Machine-learning estimates, not calculations

{"compound": "4H-SiC", "space_group": "P63mc", "system": "complex of a single O atom replacing Si and the Be_Si substitutional defect at nearest-neighbour separation", "method": "ML-predicted HSE06", "energy released by the reaction Be_Si(-1) + O_Si(+2) → Be_Si–O_Si(+1) [eV]": 1.57}
{"compound": "HfO2", "space_group": "Pca21", "system": "Lu on Hf's site next to Sn on Hf's site", "method": "surrogate HSE06", "remark": "shallow levels aren't counted", "+1/0 charge-state transition energy above the VBM [eV]": 0.49}
{"compound": "α-Al2O3", "system": "P replacing an Al atom next to a Zr_Al substitution", "method": "surrogate HSE06", "binding energy in the neutral charge state [eV]": 1.55}